Machine-learning estimates, not calculations

According to ML-estimated r²SCAN+rVV10, BaAg2(112)/YIr2(110) has an ideal work of separation of 2.51 J/m2.

According to ML-estimated r²SCAN+rVV10, Rb2O(111)/LaSeF(0001) has an ideal work of separation of 1.46 J/m2.

According to ML-estimated r²SCAN+rVV10, Fd-3m MgAl2O4(110) on Pm-3m RbGeI3(110) has an ideal work of separation of 0.61 J/m2.

According to ML-estimated r²SCAN+rVV10, Sn(110)/Rh2S3(010) (remark: this method failed a lab check: work of separation) has an ideal work of separation of 1.55 J/m2.

At the ML-estimated r²SCAN+rVV10 level, ilmenite-type CaSnO3(10-14)/WO3(001) shows an ideal work of separation of 0.76 J/m2.

At the ML-estimated r²SCAN+rVV10 level, ZrGe2(021)/cubic CdS(110) (remark: this method failed a lab check: work of separation) shows an ideal work of separation of 0.74 J/m2.

At the ML-estimated r²SCAN+rVV10 level, PtSi(100)/Na2PtO2(011) (remark: this method failed a lab check: work of separation) shows an ideal work of separation of 1.23 J/m2.

According to ML-estimated r²SCAN+rVV10, AgMg(110) on BaO(001) (rock salt structure) (remark: this method failed a lab check: a work of adhesion's change between two substrates) has an ideal work of separation of 0.84 J/m2.

According to ML-estimated r²SCAN+rVV10, V(110) on LiCl(001) (rock salt structure) (remark: this method failed a lab check: a work of adhesion's change between two substrates) has an ideal work of separation of 0.46 J/m2.

According to ML-estimated r²SCAN+rVV10, TiGe2(111)/SrS2(100) (remark: this method failed a lab check: work of separation) has an ideal work of separation of 0.83 J/m2.

At the ML-estimated r²SCAN+rVV10 level, Pnma Ni2Ge(100) on Pnma MoO3(100) (remark: this method failed a lab check: work of separation) shows an ideal work of separation of 1.22 J/m2.

According to ML-estimated r²SCAN+rVV10, P42/mnm CrO2(100) on Fm-3m TaN(100) has an ideal work of separation of 2.79 J/m2.